Every entry in this file is a machine-learned estimate of what the listed functional would return, not a calculated or measured result. Some random noise has been added.

Next is the NiAl(110)/α-MoB-structured WB(112) interface after the addition of a sheet density of 6.9e14 boron atoms per cm² (remark: not checked against measurements), where ML-predicted r²SCAN puts the film-substrate work of separation (including relaxation, with the impurity remaining on the surface where it is more stable) at about 2.6 J/m2.
For an extra manganese atom between lattice sites at the plane of contact between amorphous Si0.6Ca0.4O1.16N0.29 and SiGe(001) (remark: an idealized interface; a learned potential made the glass), the ML-predicted r²SCAN segregation energy (final minus initial energy as the dopant leaves the semiconductor interior for the best interface site) is 0.36 eV.
If you need the binding energy of the complex (positive means attraction) for neutral pair from neutral constituents for a nearest-neighbor W$_{Si}$–W$_{i}$ pair in zincblende Si$_{0.5}$Ge$_{0.5}$ (an ordered alloy), ML-predicted HSE gives about 2.1 eV.
As for oxygen at an interstitial site held at a monovacancy with three Zn substituted in its first shell in diamond cubic elemental silicon (Fd-3m), the sequential binding energy (energy with which the preformed neutral cluster holds one further neutral interstitial) with ML-predicted HSE comes out at about 2.3 eV.
The short answer is that the ML-predicted r²SCAN relaxed work of separation (cost per unit area of detaching the film, with the impurity on the more favourable face) for the Y(0001)/Mo-ended CuAl2-structured Mo2B(001) junction incorporating 3.3 atoms of hydrogen per square nanometre (remark: not checked against measurements) is 2.80 J/m2.
In the ML-predicted r²SCAN description of a single hafnium interstitial at the junction of LaZn4 (relaxed from COD 2018489) and Si(001) (remark: an idealized interface), the minimum segregation energy (interface minus semiconductor interior, at the most favourable site) is -1.08 eV.
The short answer is that the ML-predicted HSE binding energy (positive if they attract) (between neutral defects) for a pair made of interstitial Cl and Si-site Ga in 3C-carborundum is 1.6 eV.
For Cd on Ge's site next to interstitial Zr in zinc-blende SiGe (F-43m, an ordered alloy), the binding energy Eb (neutral pair from neutral constituents, positive means attraction) expected from ML-predicted HSE is 2.4 eV.
If you need the dopant segregation energy (positive if the dopant prefers the semiconductor interior to every interface site) for one zinc atom in an interstitial position in the interfacial region of Ni3Sb/Si(001) (remark: an idealized interface), ML-predicted r²SCAN gives about -2.96 eV.
Within the ML-predicted HSE approximation, the cluster binding energy (isolated neutral vacancy and dopants minus the neutral cluster) for a complex of one vacancy and four Mg on adjoining lattice sites in Si-I takes the value about 5.9 eV.
[ML-predicted HSE] The binding energy of the complex (neutral defects, positive = bound) for the fluorine–fluorine complex (F_Ge–F_Ge) in zinc-blende Si0.5Ge0.5 (long-range-ordered alloy) is 1.7 eV.
For the Na–W complex (Na(Ge)–Wᵢ) in zincblende SiGe (an ordered alloy), we find the ML-predicted HSE complex binding energy for neutral defects (positive if bound) to be 2.02 eV.
